Learned estimates of DFT results for possibly hypothetical materials.

SrCr₂O₄ [Fd-3m] by ML-r2SCAN+U and HSE06 → max. polar LO freq. 668 cm-1